Surrogate-model predictions

Q: What does estimated r²SCAN+rVV10 give for an InSb(110)/Ca$_{3}$SiO(001) stack?
A: The ideal work of separation is 1.32 J/m².

Q: What does estimated r²SCAN+rVV10 give for a SrPd$_{2}$(100)/Ca$_{3}$Ti$_{2}$O$_{7}$(100) stack (remark: this method failed a lab check: work of separation)?
A: The ideal work of separation is 1.35 J/m².

Task: estimate the estimated r²SCAN+rVV10 result for an In(101) coating on MnP-structured IrSi(011) (remark: this method has passed no lab check, and failed one on pairs that react).
Answer: ideal work of separation 1.87 J/m²

Task: estimate the estimated r²SCAN+rVV10 result for a Zr$_{5}$Si$_{3}$(10$\bar{1}$0)/Ag$_{2}$SO$_{4}$(011) stack (remark: this method failed a lab check: work of separation).
Answer: ideal work of separation 2.8 J/m²

Task: estimate the estimated r²SCAN+rVV10 result for a cubic GeTe(110)/K$_{3}$Sb(10$\bar{1}$0) stack.
Answer: ideal work of separation 0.54 J/m²

Q: What does estimated r²SCAN+rVV10 give for a HfW$_{2}$(100)/tetragonal ZrO$_{2}$(100) stack (remark: this method failed a lab check: work of separation)?
A: The ideal work of separation is 2.71 J/m².

Task: estimate the estimated r²SCAN+rVV10 result for a ZrMo$_{2}$(100)/RbLaO$_{2}$(0001) stack (remark: this method failed a lab check: work of separation).
Answer: ideal work of separation 0.46 J/m²

Q: What does estimated r²SCAN+rVV10 give for a TaGe$_{2}$(10$\bar{1}$0)/MgGeN$_{2}$(100) stack (remark: this method failed a lab check: work of separation)?
A: The ideal work of separation is 2.6 J/m².